Estimated by a model fitted to DFT

With ML-predicted HSE06, we obtain for N at an O site beside B at a Hf site in HfO2 [Pca21] a fixed-charge binding energy for B_Hf(0) + N_O(+4) → B_Hf–N_O(+4) of 4.33 eV.

With ML-estimated HSE06, we obtain for the Ag_Si-Ti_Si complex in 4H-SiC (remark: shallow levels aren't counted) a +1/0 level, VBM-referenced of 0.13 eV.